Crystal & Space group & Theory & Resistivity times mean free path [×10⁻¹⁶ Ω m²] \\
\hline
Cu5Ca & P-62m & ML-r2SCAN & 10.8 \\
Mo6Cr5Mn & Immm & ML-r2SCAN & 13.0 \\
monoclinic magnesium palladium antimonide MgPd$_3$Sb & P2/m, No. 10 & ML-r2SCAN & 17.6 \\
orthorhombic Sb1 Sc4 Se2 & Cmcm, No. 63 & ML-r2SCAN+rVV10 & 31.5 \\
Ba6Au2In & Fmmm & ML-r2SCAN+rVV10 & 26.2 \\
monoclinic palladium iron germanide Pd$_8$FeGe$_2$ & C2/m, No. 12 & ML-r2SCAN & 17.1 \\
triclinic Pt-Fe compound Pt$_6$Fe$_5$ & P1, No. 1 & ML-r2SCAN & 17.8 \\
orthorhombic Sr-La-Al-Ga compound SrLa$_7$Al$_2$Ga$_6$ & Ibam, No. 72 & ML-r2SCAN & 43.8 \\
La2In11Ga11Co2 & Immm & ML-r2SCAN & 23.8 \\
orthorhombic manganese cobalt boride MnCoB$_2$ & Amm2, No. 38 & ML-r2SCAN & 10.3 \\
orthorhombic Mg-Ga compound Mg$_3$Ga$_{11}$ & Immm, No. 71 & ML-r2SCAN & 11.6 \\
orthorhombic Mn-Fe-Cu-Ni compound MnFeCu$_7$Ni$_{28}$ & Cmmm, No. 65 & ML-r2SCAN & 9.0 \\
rhombohedral Y-In-Ga-Ni compound Y$_4$In$_3$Ga$_3$Ni$_4$ & R$\bar{3}$c, No. 167 & ML-r2SCAN & 24.6 \\
orthorhombic Ba3 Bi2 Pt4 Sb2 & Immm, No. 71 & ML-r2SCAN & 29.0 \\
tetragonal Au7 La7 Rh1 Sb5 & P4/mmm, No. 123 & ML-r2SCAN+rVV10 & 46.5 \\
hexagonal Sn-Ir-Rh compound Sn$_{10}$Ir$_3$Rh & P6/mmm, No. 191 & ML-r2SCAN & 25.9 \\